Estimates for ideal, clean interfaces

[ML-r2SCAN+rVV10] YMg(100) on a LuMg(111) substrate: W_sep = 1.86 J/m²
[ML-r2SCAN+rVV10] P21/m TaS3(10-1) on P-3m1 ZrS2(0001) (remark: this method failed a lab check: work of separation): W_sep = 0.24 J/m²
[ML-r2SCAN+rVV10] R-3m PdCoO2(0001) on Pm-3m Ti3InN(111): W_sep = 5.49 J/m²
[ML-r2SCAN+rVV10] Fm-3m Ag(100) on P6/mmm CoSn(10-10): W_sep = 2.1 J/m²
[ML-r2SCAN+rVV10] Fe₃Si(110) on a NiTe₂(0001) substrate: W_sep = 1.59 J/m²
[ML-r2SCAN+rVV10] Pm-3m PdCu3(100) on Fm-3m NiO(100) (remark: this method failed a lab check: work of separation): W_sep = 1.35 J/m²
[ML-r2SCAN+rVV10] calcite-structured CaCO₃(101̄4)–Pb(111) interface (remark: this method failed a lab check: a work of adhesion's change between two substrates): W_sep = 0.35 J/m²
[ML-r2SCAN+rVV10] MgAu(110) on a Ru₂Si(010) substrate: W_sep = 2.77 J/m²
[ML-r2SCAN+rVV10] Fe₃C(010) on a FeCo(110) substrate: W_sep = 4.73 J/m²
[ML-r2SCAN+rVV10] HgPo(110) on an Y₃TaO₇(100) substrate (remark: this method failed a lab check: work of separation): W_sep = 0.69 J/m²
[ML-r2SCAN+rVV10] PtSe₂(0001) on a Na₂PtO₂(001) substrate (remark: this method failed a lab check: work of separation): W_sep = 0.53 J/m²
[ML-r2SCAN+rVV10] PdCu₃(100) on an YGa₂(112̄0) substrate: W_sep = 3.21 J/m²
[ML-r2SCAN+rVV10] wolframite-structured MgWO₄(010)–Sr(111) interface (remark: this method failed a lab check: a work of adhesion's change between two substrates): W_sep = 1.16 J/m²
[ML-r2SCAN+rVV10] La₁₀Si₈O₃(101̄0) on a La₄Ti₃O₁₂(011̄2) substrate (remark: this method failed a lab check: work of separation): W_sep = 1.63 J/m²
[ML-r2SCAN+rVV10] Ni₃C(112̄3) on a SiO₂(110) (I4̄2d) substrate (remark: this method failed a lab check: work of separation): W_sep = 1.69 J/m²
[ML-r2SCAN+rVV10] NbPd₃(101) on a PdTe₂(0001) substrate: W_sep = 2.92 J/m²
[ML-r2SCAN+rVV10] rutile-structured ZnF₂(100)–Sb(0001) interface (remark: this method has passed no lab check, and failed one on pairs that react): W_sep = 0.27 J/m²
[ML-r2SCAN+rVV10] PtTe(0001) on a Cu₃Ge(100) substrate: W_sep = 1.08 J/m²
[ML-r2SCAN+rVV10] YZn(110) on an AlF₃(011̄2) substrate (remark: this method failed a lab check: work of separation): W_sep = 0.95 J/m²
[ML-r2SCAN+rVV10] Y₂C(0001) on an YVO₄(100) substrate (remark: this method failed a lab check: work of separation): W_sep = 2.08 J/m²
[ML-r2SCAN+rVV10] I4/mcm Fe2B(101) on Fm-3m Cu(100): W_sep = 3.36 J/m²
[ML-r2SCAN+rVV10] TiSi₂(001) (C49 type)–Tl(0001) interface (remark: this method has passed no lab check, and failed one on pairs that react): W_sep = 1.16 J/m²
[ML-r2SCAN+rVV10] NbIr(110) on a CsAu(110) substrate (remark: this method failed a lab check: work of separation): W_sep = 1.48 J/m²
[ML-r2SCAN+rVV10] cubic La(111) on a Na₂PtO₂(001) substrate (remark: this method failed a lab check: work of separation): W_sep = 1.23 J/m²
[ML-r2SCAN+rVV10] CaTe(100) on a GaAs(100) substrate: W_sep = 0.44 J/m²
[ML-r2SCAN+rVV10] KBiS₂(101̄4) on an As₂Se₃(010) substrate: W_sep = 0.35 J/m²
[ML-r2SCAN+rVV10] TaO₂(100) on a MgAg(110) substrate: W_sep = 1.01 J/m²
[ML-r2SCAN+rVV10] P63/mmc MoSe2(0001) on R-3m KLuS2(0001): W_sep = 0.27 J/m²
[ML-r2SCAN+rVV10] HfB₂(0001) on a Rb₂PtS₂(011) substrate (remark: this method failed a lab check: work of separation): W_sep = 1.52 J/m²
[ML-r2SCAN+rVV10] Zr₃AlN(021) on a Ti₃InN(100) substrate: W_sep = 3.6 J/m²
[ML-r2SCAN+rVV10] TmIn₃(100) on a TiGa₃(101) substrate: W_sep = 2.22 J/m²
[ML-r2SCAN+rVV10] CdCl₂(0001) on a Te(101̄0) substrate: W_sep = 0.18 J/m²